Machine-learning estimates, not calculations

1. 3C-silicon carbide, carbon monovacancy paired with indium at the carbon position: surrogate HSE06 pair binding energy (Fermi level at the valence band maximum, isolated defects minus complex) 0.95 eV